Machine-learning estimates, not calculations

Within ML-predicted HSE06, a complex of the P_Ge substitutional defect and an interstitial Mn atom at nearest-neighbour separation in diamond-cubic Ge is found to have a binding energy (positive if they attract) (P_Ge(+1) + Mn_i(0) → P_Ge–Mn_i(+1)) of 0.16 eV.

A complex of a Ba_Al substitution and F replacing an O atom in θ-Al2O3 was studied in ML-predicted HSE06 (remark: shallow levels aren't counted), where its +1/0 level, VBM-referenced equals 1.06 eV.

F on O's site next to Zr on O's site in monoclinic ZrO2 was studied in estimated HSE06, where its pair binding energy (F_O(+1) + Zr_O(-2) → F_O–Zr_O(-1)) equals 0.95 eV.

La on Hf's site next to interstitial Fe in monoclinic HfO2 (P21/c) was studied in ML-estimated HSE06, where its binding energy for all-neutral constituents equals 3.42 eV.

Sr_C + V_C complex in the +2 charge state in SiC (P63mc) (4H) was studied in ML-estimated HSE06, where its kinetic barrier to long-range diffusion equals 4.55 eV.

The Be-on-Ga substitution and the Te_O substitutional defect side by side in beta-Ga2O3 (C2/m) was studied in ML-predicted HSE06 (remark: shallow levels aren't counted), where its transition level above valence band (+1/-1) equals 2.21 eV.

The Sc_Si-Li_i pair in alpha-quartz SiO2 (P3221) was studied in ML-estimated HSE06, where its binding energy for Sc_Si(-1) + Li_i(-1) → Sc_Si–Li_i(-2) equals 0.01 eV.

Within surrogate HSE06, a nearest-neighbor pair of a N_i interstitial and hafnium replacing a gallium atom in hexagonal GaN is found to have a binding energy associated with Hf_Ga(+1) + N_i(0) → Hf_Ga–N_i(+1) of 0.57 eV.

Within ML-estimated HSE06, the nearest-neighbour pair of Si on the N sublattice and the Fe_i defect in wurtzite AlN is found to have a binding energy (attraction positive) for Si_N(-1) + Fe_i(0) → Si_N–Fe_i(-1) of 0.54 eV.

Mo on La's site next to a vacancy of O in hexagonal La2O3 (P-3m1) was studied in ML-predicted HSE06 (remark: shallow levels aren't counted), where its location of ε(+1/0) above the valence band edge equals 3.98 eV.

Within ML-HSE06, Si on O's site next to interstitial Li in quartz-type GeO2 is found to have a pair binding energy (Si_O(-2) + Li_i(+1) → Si_O–Li_i(-1)) of 2.46 eV.

The first-neighbour pair formed by a single W atom replacing Ga and interstitial Cl in ZB GaAs was studied in ML-predicted HSE06, where its stabilization energy of the pair in W_Ga(+1) + Cl_i(-1) → W_Ga–Cl_i(0) equals 1.04 eV.

Iron migration by the vacancy mechanism in ZnO (P63mc) (wurtzite, on Zn's site, paired with a vacancy of Zn, charge 0) was studied in ML-predicted r2SCAN, where its hopping barrier for long-range diffusion equals 1.18 eV.

Si on P's site next to W on In's site in zinc-blende InP was studied in surrogate HSE06, where its binding energy of the complex formed via Si_P(-1) + W_In(+2) → Si_P–W_In(+1) equals 1.02 eV.